Machine-learning estimates (not simulated directly):

Calculations on Zn6Ag3IrPd6Rh2 [P-3m1, trigonal] with ML-DFT-r2SCAN yield a v_F,rms of 5.2 ×10⁵ m/s.

With ML-r2SCAN+U, we obtain for Cd2AlO6 [P-31m, trigonal] a v_F,rms of 2.0 ×10⁵ m/s.

Calculations on Fe3B2 [Cmmm, orthorhombic] with ML-DFT-r2SCAN yield a v_F,rms of 4.2 ×10⁵ m/s.

With ML-DFT-r2SCAN, we obtain for TiB3 [P63/mmc] a v_F,rms of 5.0 ×10⁵ m/s.

Calculations on Cu3Sb2 [Ibam] with ML-DFT-r2SCAN yield a v_F,rms of 9 ×10⁵ m/s.

With ML-DFT-r2SCAN, we obtain for Mg2Y2Ir [P4/mbm] a v_F,rms of 4.0 ×10⁵ m/s.

With ML-DFT-r2SCAN, we obtain for Au3Sn2Ge [Cmc2_1, orthorhombic] a v_F,rms of 7.3 ×10⁵ m/s.

With ML-DFT-r2SCAN, we obtain for ZrMn5Ag7 [Cm, monoclinic] a v_F,rms of 2.7 ×10⁵ m/s.

Calculations on Zr9Sc3Al4Co6Tc2 [P3m1] with ML-DFT-r2SCAN yield a v_F,rms of 1.7 ×10⁵ m/s.

Calculations on Ti2Ga4CoB2 [P-1, triclinic] with ML-DFT-r2SCAN yield a v_F,rms of 3.7 ×10⁵ m/s.

Calculations on Ba2Pt2Sn [Immm, orthorhombic] with ML-DFT-r2SCAN yield a v_F,rms of 4.8 ×10⁵ m/s.

Calculations on Pd2AlTe2 [Ibam, orthorhombic] with ML-DFT-r2SCAN yield a v_F,rms of 5.0 ×10⁵ m/s.

With ML-DFT-r2SCAN, we obtain for V2WPd5 [Amm2, orthorhombic] a v_F,rms of 2.3 ×10⁵ m/s.

With ML-DFT-r2SCAN, we obtain for ordered Mg0.6Zn0.4 [R-3m, rhombohedral] a v_F,rms of 11 ×10⁵ m/s.

With ML-DFT-r2SCAN, we obtain for Rb2Hg3Pd7O14 [C2/m] a v_F,rms of 1.9 ×10⁵ m/s.

Calculations on Y4Hf2Te3Rh3 [R-3m, rhombohedral] with ML-r2SCAN+rVV10 yield a v_F,rms of 3.4 ×10⁵ m/s.

With ML-DFT-r2SCAN, we obtain for Li7Zn8N8 [F-43m, cubic] a v_F,rms of 3.2 ×10⁵ m/s.

Calculations on NbV6W2 [P-1, triclinic] with ML-DFT-r2SCAN yield a v_F,rms of 3.1 ×10⁵ m/s.

Calculations on La3Mg4Ga4 [Immm, orthorhombic] with ML-DFT-r2SCAN yield a v_F,rms of 4.0 ×10⁵ m/s.

Calculations on Lu2MnGaC [P4/mmm, tetragonal] with ML-DFT-r2SCAN yield a v_F,rms of 4.3 ×10⁵ m/s.

Calculations on Zn6Ga2V [C2/m] with ML-DFT-r2SCAN yield a v_F,rms of 5.9 ×10⁵ m/s.

Calculations on CuNi6CoO8 [P4/mmm, tetragonal] with ML-r2SCAN+U yield a v_F,rms of 2.5 ×10⁵ m/s.

Calculations on TiMg2 [Pnma, orthorhombic] with ML-DFT-r2SCAN yield a v_F,rms of 2.6 ×10⁵ m/s.

With ML-DFT-r2SCAN, we obtain for Ba3Ca2Ga2 [C2/m, monoclinic] a v_F,rms of 2.6 ×10⁵ m/s.

Calculations on Ti4AgC2S [P-6m2] with ML-DFT-r2SCAN yield a v_F,rms of 3.0 ×10⁵ m/s.

With ML-DFT-r2SCAN, we obtain for TaRh5Al4 [P4/mmm] a v_F,rms of 6.7 ×10⁵ m/s.

Calculations on Ba2CaPt3Ge4 [P-4m2, tetragonal] with ML-DFT-r2SCAN yield a v_F,rms of 4.8 ×10⁵ m/s.

Calculations on SnRu3C4 [Cmcm, orthorhombic] with ML-DFT-r2SCAN yield a v_F,rms of 4.1 ×10⁵ m/s.

Calculations on Cr8Ga2C3N3 [P-3m1, trigonal] with ML-DFT-r2SCAN yield a v_F,rms of 1.7 ×10⁵ m/s.

Calculations on HfPdPtCu [I-4m2, tetragonal] with ML-DFT-r2SCAN yield a v_F,rms of 6.8 ×10⁵ m/s.

Calculations on Ba4Ca3TiZn3Sb [P-3, trigonal] with ML-DFT-r2SCAN yield a v_F,rms of 2.1 ×10⁵ m/s.

With ML-DFT-r2SCAN, we obtain for CaNi6Ag3P4Pd2 [R-3, rhombohedral] a v_F,rms of 3.4 ×10⁵ m/s.